Estimates for ideal, clean interfaces

cubic RuAl (111) covered by hexagonal Ru₇B₃ (0001); ML-r²SCAN+rVV10; work of separation 4.93 J/m²
cubic MgAl₂O₄ (111) covered by rhombohedral B₁₃C₂ (0001); ML-r²SCAN+rVV10 (remark: this method failed a lab check: work of separation); work of separation 3.62 J/m²
P63/mmc La(0001) on I41md NbP(001); ML-r²SCAN+rVV10; work of separation 3.16 J/m²
Fdd2 Au2O3(100) on P-3m1 MgBr2(0001); ML-r²SCAN+rVV10; work of separation 0.31 J/m²